Approximate values: calculated results with some random noise added.

At the approximate r²SCAN+rVV10 with HSE06 band edges level, the valence-band offset (Mo₀.₇₅W₀.₂₅S₂ minus GaTe) for GaTe on Mo0.75W0.25S2 (remark: this method failed a lab check: barrier for holes) is -0.63 eV.
For 1L-BiTeCl/1L-phosphorene (remark: unreliable, as it has next to no gap; this method failed a lab check: barrier for holes), the valence-band offset (phosphorene minus BiTeCl) expected from approximate r²SCAN+rVV10 with HSE06 band edges is about 1.74 eV.
Based on approximate r²SCAN+rVV10 with HSE06 band edges, the valence-band offset (SiH minus MoSe₂) for 1L-MoSe₂/1L-SiH (remark: this method failed a lab check: barrier for holes) is estimated at about -0.3 eV.
Approximate r²SCAN+rVV10 with HSE06 band edges predicts the valence-band offset (MgCl₂ minus LaOCl) for 1L-LaOCl/1L-MgCl₂ (remark: this method failed a lab check: barrier for holes) to be -1.1 eV.
For the valence-band offset (WSe₂ minus BiBrTe) for 1L-BiBrTe/1L-WSe₂ (remark: this method failed a lab check: barrier for holes), the approximate r²SCAN+rVV10 with HSE06 band edges value is 0.6 eV.
According to approximate r²SCAN+rVV10 with HSE06 band edges, the valence-band offset (In₂Se₃-oct minus Mo₀.₂₅W₀.₇₅S₂) for 1L-Mo₀.₂₅W₀.₇₅S₂/1L-In2Se3-oct (remark: this method failed a lab check: barrier for holes) equals about -0.92 eV.
